Surrogate-model predictions

Formula & Functional & Remark & Separation work [J m⁻²] \\
\hline
R32 Ni3S2(21-31) on Pm-3m YB6(110) & surrogate r²SCAN+rVV10 & - & 1.72 \\
film of β-SiB$_{3}$(100) on cubic CdSe(100) & surrogate r²SCAN+rVV10 & - & 2.15 \\
film of hexagonal Pd$_{2}$Si(10-10) on bcc Ta(110) & surrogate r²SCAN+rVV10 & - & 4.36 \\
P6/mmm VB2(10-11) on Pnma BaCu2Se2(001) & surrogate r²SCAN+rVV10 & this method failed a lab check: work of separation & 1.78 \\
film of chalcopyrite MgGeP$_{2}$(100) on tetragonal LuVO$_{4}$(110) & surrogate r²SCAN+rVV10 & - & 0.94 \\
film of tetragonal NbP(001) on cubic ScPd$_{3}$(110) & surrogate r²SCAN+rVV10 & - & 3.89 \\
film of cubic MgAu(100) on cubic ScB$_{12}$(100) & surrogate r²SCAN+rVV10 & - & 2.4 \\
Fd-3m ZrW2(100) on Fm-3m CaS(100) & surrogate r²SCAN+rVV10 & this method failed a lab check: work of separation & 1.37 \\